Surrogate-model predictions

1. hexagonal Ni3N(10-11) deposited on orthorhombic ScSi(111): estimated r2SCAN+rVV10 work of separation W_sep 3.6 J/m2